Q: What does ML-HSE06 on a learned potential's paths give for As migration by the interstitial mechanism in Ca5Sn2As6 in Pbam (path: the easiest)?
A: The activation barrier for hopping is 0.7 eV.